Estimated by a model fitted to DFT

Task: estimate the surrogate r2SCAN+rVV10 result for HfMo₂(111) (Fd3̄m) on Ga₄GeO₈(201̄) (C2/m) (remark: this method failed a lab check: work of separation).
Answer: work of separation 1.6 J/m²

Task: estimate the surrogate r2SCAN+rVV10 result for Pm-3m VTc(110) on Fm-3m HoTe(100).
Answer: work of separation 2.4 J/m²

Task: estimate the surrogate r2SCAN+rVV10 result for Pm-3m LaCd(110) on Cmcm YGe(010).
Answer: work of separation 1.8 J/m²

Q: What does surrogate r2SCAN+rVV10 give for PrCuS₂(001) (P2₁/c) on GeTe(111) (Fm3̄m)?
A: The work of separation is 0.6 J/m².

Task: estimate the surrogate r2SCAN+rVV10 result for Pbcn W2C(010) on P42/mnm MgF2(101) (remark: this method failed a lab check: work of separation).
Answer: work of separation 1 J/m²

Q: What does surrogate r2SCAN+rVV10 give for Tl(0001)/NiSi₂(110) (fluorite structure) (remark: this method has passed no lab check, and failed one on pairs that react)?
A: The work of separation is 1.2 J/m².

Q: What does surrogate r2SCAN+rVV10 give for MgF₂(110) (P4₂/mnm) on Sr₂PdO₃(001) (Immm)?
A: The work of separation is 0.5 J/m².

Task: estimate the surrogate r2SCAN+rVV10 result for CuGaSe₂(110) (I4̄2d) on MgSiAs₂(110) (I4̄2d).
Answer: work of separation 0.7 J/m²

Task: estimate the surrogate r2SCAN+rVV10 result for TbZn(110) (Pm3̄m) on Co₂Al₉(011) (P2₁/c).
Answer: work of separation 2.5 J/m²

Q: What does surrogate r2SCAN+rVV10 give for R-3c RhF3(0001) on Pn-3m SiC2N4(111)?
A: The work of separation is 1.5 J/m².

Task: estimate the surrogate r2SCAN+rVV10 result for W₂B(001) (I4/mcm) on Pt₂Si(112) (I4/mmm).
Answer: work of separation 4.6 J/m²

Task: estimate the surrogate r2SCAN+rVV10 result for AlSb(110) (F4̄3m) on Ba₂PbO₄(110) (I4/mmm).
Answer: work of separation 1.9 J/m²